These calculated values have been blurred a little, so none is exact

[approximate HSE06] β-Ga2O3, Zn_Ga-Zn_Ga complex: transition level above valence band (0/-1) = 0.97 eV
[approximate HSE06] zinc-blende ZnSe, first-neighbour pair formed by H at an interstitial site and one H atom in an interstitial position: ε(+2/0) referenced to the valence band edge = -0.16 eV
[approximate HSE06] monoclinic HfO2 in P21/c, substitutional Y on the Hf sublattice next to Y replacing a Hf atom (remark: the host may rearrange around Y_Hf–Y_Hf(+1)): transition level above valence band (+1/0) = 0.67 eV
[approximate HSE06] rhombohedral LaAlO3 in R-3c, vacancy of Al next to a vacancy of O: E(-2/-3) − E_VBM = 4.84 eV
[approximate HSE06] HfSiO4 in I41/amd, N_O-Si_Hf complex (remark: N_O–Si_Hf(+5) may not be converged; N_O–Si_Hf(+4) may not be converged): thermodynamic charge transition level (+5/+4) from the valence band = 0.92 eV
[approximate HSE06] HfZrO4 in Pc, nearest-neighbor pair of substitutional Sr on the Hf sublattice and a Sc atom occupying a Hf site, an ordered alloy (remark: the host may rearrange around Sc_Hf–Sr_Hf(+2); the host may rearrange around Sc_Hf–Sr_Hf(+1)): transition level above valence band (+2/+1) = 0.74 eV
[approximate HSE06] α-quartz SiO2 in P3221, sodium atom at an interstitial site beside germanium on the silicon site (remark: the host may rearrange around Ge_Si–Na_i(-1)): transition level above valence band (+1/-1) = 5.24 eV
[approximate HSE06] monoclinic ZrO2, aluminum on the zirconium site paired with scandium substituting for zirconium (remark: the host may rearrange around Al_Zr–Sc_Zr(0)): transition level for 0/-2 relative to the VBM = 1.27 eV
[approximate HSE06] bixbyite Y2O3, Al_Y-Hf_Y pair: location of ε(+2/+1) above the valence band edge = 0.31 eV
[approximate HSE06] InGaZnO4 in P2/m, Li replacing a Zn atom paired with N substituting for O, an ordered alloy: transition level above valence band (-1/-2) = 3.12 eV
[approximate HSE06] wurtzite AlN, As on N's site (remark: As_N can rearrange into a lower defect; at or just beyond a band edge in HSE06): 0/-1 ionization level above the VBM = 6.21 eV
[approximate HSE06] ZB GaAs, O on As's site next to Si on As's site (remark: the host may rearrange around O_As–Si_As(-2)): 0/-2 charge-state transition energy above the VBM = 1.43 eV
[approximate HSE06] α-Al2O3 in R-3c, Hf on Al's site: ε(0/-1) above the valence band maximum = 7.78 eV
[approximate HSE06] cubic BN, complex of Si on the B site and a V_N vacancy: ε(+1/0) above the valence band maximum = 2.69 eV
[approximate HSE06] 2H-WSe2 in P63/mmc, complex of the N-on-Se substitution and a vacancy on the Se sublattice at nearest-neighbour separation: transition level above valence band (+1/0) = 0.52 eV
[approximate HSE06] wurtzite GaN in P63mc, Sc_Ga-V_Ga complex (remark: Sc_Ga–v_Ga can rearrange into a lower defect): 0/-1 ionization level above the VBM = 1.23 eV
[approximate HSE06] C in Fd-3m, B on C's site next to a vacancy of C (remark: B_C–v_C(-3) may not be converged): ε(-2/-3) − E_V = 5.13 eV
[approximate HSE06] beta-Si3N4 in P63/m, C on N's site next to C on Si's site: location of ε(+2/+1) above the valence band edge = 0.21 eV
[approximate HSE06] rutile SnO2, Ca on Sn's site: transition level above valence band (-1/-2) = 1.21 eV
[approximate HSE06] 4H-SiC, single H interstitial and B on the Si sublattice on neighbouring sites: energy of the 0/-1 transition above the valence band top = 2.28 eV
[approximate HSE06] alpha-SnO in P4/nmm, complex of one N atom in place of a host O atom and the In-on-Sn substitution at nearest-neighbour separation: position of the 0/-1 level above the VBM = -0.06 eV
[approximate HSE06] bulk 2H-MoS2, first-neighbour pair formed by one F atom in place of a host S atom and a vacant S site: 0/-1 ionization level above the VBM = 0.83 eV
[approximate HSE06] orthorhombic Si2N2O, H at an interstitial site immediately neighbouring interstitial H: +2/0 charge-state transition energy above the VBM = 2.03 eV